Estimated by a model fitted to DFT

We ran estimated HSE06 on a nearest-neighbor pair of F at a Si site and a Br_Si substitution in 4H-SiC [P63mc] and found that its fixed-charge binding energy for Br_Si(+2) + F_Si(+1) → Br_Si–F_Si(+3) is 0.68 eV.